Rough figures, taken from calculations and perturbed at random.

At the approximate DFT-HSE06 level, the metastable E_CBM - E(+/0) for a complex of an yttrium-on-aluminum substitution and hydrogen at an interstitial site in wurtzite aluminum nitride is 1.11 eV.
For the metastable E_CBM - E(6+/5+) for N on O's site next to a vacancy of O in HfSiO4 (I41/amd) (remark: the host may rearrange around N_O–v_O(+6); N_O–v_O(+6) may not be converged), the approximate DFT-HSE06 value is 6.02 eV.
Approximate DFT-HSE06 metastable E_CBM - E(−/2−) for Al on Zr's site next to Al on Zr's site in HfZrO4 (Pc, an ordered alloy): about 3.97 eV.
If you need the metastable E_CBM - E(−/2−) for Be on Ga's site next to a vacancy of Sb in zinc-blende GaSb (F-43m) (remark: the host may rearrange around Be_Ga–v_Sb(-2)), approximate DFT-HSE06 gives about 0.47 eV.
In the case of a complex of a tin-on-hafnium substitution and nitrogen at an interstitial site in monoclinic hafnium oxide (#14), the metastable E_CBM - E(−/2−) from approximate DFT-HSE06 is about 1.04 eV.
At the approximate DFT-HSE06 level, the metastable E_CBM - E(2+/+) for a complex of a hafnium-on-yttrium substitution and a nitrogen-on-oxygen substitution in bixbyite yttrium oxide is about 3.96 eV.
Within the approximate DFT-HSE06 approximation, the metastable E_CBM - E(2−/3−) for a complex of a calcium-on-hafnium substitution and fluorine at an interstitial site in monoclinic hafnium oxide (#14) (remark: Ca_Hf–F_i can rearrange into a lower defect) takes the value 3.4 eV.
What does approximate DFT-HSE06 give for the metastable E_CBM - E(0/−) of hydrogen at an interstitial site in zinc-blende indium phosphide (#216)? 0.4 eV.
At the approximate DFT-HSE06 level, the metastable E_CBM - E(0/−) for a complex of a silicon-on-zirconium substitution and a tantalum-on-zirconium substitution in monoclinic zirconia is about 0.48 eV.
The metastable E_CBM - E(0/−) obtained with approximate DFT-HSE06 for Sn on C's site next to Sn on C's site in C (Fd-3m) (remark: Sn_C–Sn_C(0) may not be converged) is 0.66 eV.
